Predictions of a model fitted to DFT for materials that may not exist.

orthorhombic Ca2AgN (Cmcm, No. 63) by ML-r2SCAN => interband ε2 (1 eV) 8.5